Machine-learning estimates, not calculations

{"formula": "I4/mcm Ta5Si3(110) on P63/mmc Ti3Al(10-10)", "xc": "ML-r2SCAN+rVV10", "work per unit area to separate the interface into two free surfaces [J m⁻²]": 4.5}
{"formula": "film of Ce(001) on Mo-terminated cubic perovskite-type SrMoO3(001)", "xc": "ML-r2SCAN+rVV10", "remark": "this method has passed no lab check, and failed one on pairs that react", "reversible work per unit area to separate the interface into two free surfaces [J m⁻²]": 2.9}
{"formula": "Pm-3m YMg(100) on I4/mcm Hf2Si(101)", "xc": "ML-r2SCAN+rVV10", "work per unit area to separate the interface into two free surfaces [J m⁻²]": 2.5}
{"formula": "cubic LaRu2(110) with a tetragonal NbPd3(001) overlayer", "xc": "ML-r2SCAN+rVV10", "work per unit area to separate the interface into two free surfaces [J m⁻²]": 4.4}
{"formula": "I4/mcm Zr2Si(001) on Fd-3m Ge(100)", "xc": "ML-r2SCAN+rVV10", "remark": "this method failed a lab check: work of separation", "work per unit area to separate the interface into two free surfaces [J m⁻²]": 3}
{"formula": "tetragonal Nb5Ge3(110) with a trigonal V6C5(0001) overlayer", "xc": "ML-r2SCAN+rVV10", "work per unit area to separate the interface into two free surfaces [J m⁻²]": 5.3}
{"formula": "P63/mcm Zr5Si3(10-10) on Immm Nb3B4(001)", "xc": "ML-r2SCAN+rVV10", "work per unit area to separate the interface into two free surfaces [J m⁻²]": 4.2}
{"formula": "cubic Co2FeAl(111) with a hexagonal Pt2B(0001) overlayer", "xc": "ML-r2SCAN+rVV10", "work per unit area to separate the interface into two free surfaces [J m⁻²]": 4.2}
{"formula": "tetragonal RuO2(110) with a tetragonal Nb4O5(100) overlayer", "xc": "ML-r2SCAN+rVV10", "work per unit area to separate the interface into two free surfaces [J m⁻²]": 5}
{"formula": "tetragonal MnAl(001) with a W(100) (Pm-3n) overlayer", "xc": "ML-r2SCAN+rVV10", "work per unit area to separate the interface into two free surfaces [J m⁻²]": 5.1}
{"formula": "cubic Pd(110) with a rhombohedral Bi(0001) overlayer", "xc": "ML-r2SCAN+rVV10", "work per unit area to separate the interface into two free surfaces [J m⁻²]": 2.3}
{"formula": "P63/mmc Ti(10-11) on P42/mnm V8N(110)", "xc": "ML-r2SCAN+rVV10", "work per unit area to separate the interface into two free surfaces [J m⁻²]": 4.6}
{"formula": "hexagonal HfB2(0001) with a hexagonal ThNi2(10-10) overlayer", "xc": "ML-r2SCAN+rVV10", "work per unit area to separate the interface into two free surfaces [J m⁻²]": 5.3}
{"formula": "rhombohedral Ba3Nb2O8(0001) with a cubic PdCu3(111) overlayer", "xc": "ML-r2SCAN+rVV10", "remark": "this method failed a lab check: work of separation", "work per unit area to separate the interface into two free surfaces [J m⁻²]": 0.5}
{"formula": "film of V(110) on TiO2(001) (brookite type)", "xc": "ML-r2SCAN+rVV10", "remark": "this method failed a lab check: a work of adhesion's change between two substrates", "reversible work per unit area to separate the interface into two free surfaces [J m⁻²]": 2.9}
{"formula": "rhombohedral CaCN2(01-12) with a cubic K2S(111) overlayer", "xc": "ML-r2SCAN+rVV10", "work per unit area to separate the interface into two free surfaces [J m⁻²]": 0.3}
{"formula": "Pm-3m LaZn(110) on Pnma YAlO3(100)", "xc": "ML-r2SCAN+rVV10", "remark": "this method failed a lab check: work of separation", "work per unit area to separate the interface into two free surfaces [J m⁻²]": 1.9}
{"formula": "cubic NbIr3(100) with an orthorhombic PdGe(011) overlayer", "xc": "ML-r2SCAN+rVV10", "work per unit area to separate the interface into two free surfaces [J m⁻²]": 3.6}
{"formula": "Im-3m V(100) on Fm-3m LiH(100)", "xc": "ML-r2SCAN+rVV10", "remark": "this method failed a lab check: work of separation", "work per unit area to separate the interface into two free surfaces [J m⁻²]": 0.8}
{"formula": "orthorhombic SrSnO3(010) with a tetragonal ZrO2(001) overlayer", "xc": "ML-r2SCAN+rVV10", "work per unit area to separate the interface into two free surfaces [J m⁻²]": 1.7}
{"formula": "Fm-3m Cu(110) on Fddd Sc2Te3(001)", "xc": "ML-r2SCAN+rVV10", "remark": "this method failed a lab check: work of separation", "work per unit area to separate the interface into two free surfaces [J m⁻²]": 1.2}
{"formula": "cubic ScRh3(100) with a cubic NbO(100) overlayer", "xc": "ML-r2SCAN+rVV10", "work per unit area to separate the interface into two free surfaces [J m⁻²]": 5.1}
{"formula": "Fm-3m TiC(100) on P63/mmc Hf(0001)", "xc": "ML-r2SCAN+rVV10", "work per unit area to separate the interface into two free surfaces [J m⁻²]": 3.8}
{"formula": "orthorhombic YGe3(010) with a cubic ScPt3(110) overlayer", "xc": "ML-r2SCAN+rVV10", "work per unit area to separate the interface into two free surfaces [J m⁻²]": 4.4}